Read every value below as a machine-learned estimate of what the stated method would give, not as a calculation or measurement. Some random noise has been added.

Applied to elemental silicon (Si) containing interstitial fluorine attached to a vacancy decorated with two N on adjacent substitutional sites, ML-HSE06 hybrid DFT gives the incremental binding energy (separate cluster and interstitial minus the combined complex, all neutral) as 2.8 eV.
Density functional theory with ML-HSE06 hybrid DFT puts the neutral-interstitial binding energy for a vacancy whose nearest neighbours include three Se in diamond-cubic Ge with interstitial carbon attached at 1.28 eV.
If you need the pair binding energy (neutral defects, positive if bound) for the complex formed by vanadium in an interstitial position and a Be atom occupying a Si lattice site in zinc blende Si0.5Ge0.5 (F-43m, ordered arrangement of the alloy atoms), ML-HSE06 hybrid DFT gives 2.38 eV.
The ML-HSE06 hybrid DFT result for the sequential binding energy (energy with which the preformed neutral cluster holds one further neutral interstitial) of a single lithium interstitial added to a single Al4V defect in diamond cubic Si (Fd-3m) is 1.11 eV.
Next is a complex of an interstitial silver atom and silicon-site indium in zinc-blende SiGe (alloy in an ordered configuration), where ML-HSE06 hybrid DFT puts the binding energy (positive if they attract) (between neutral defects) at about 1.58 eV.
For a single hafnium interstitial added to the dopant-decorated vacancy TeV in diamond cubic Si (Fd-3m), the ML-HSE06 hybrid DFT capture energy (drop in energy on adding one neutral interstitial to the neutral cluster) is 3.17 eV.
This section concerns a B–Ta defect pair (B_Si–Ta_i) in Si, whose binding energy (positive if they attract) (between neutral defects) in ML-HSE06 hybrid DFT is about 1.9 eV.
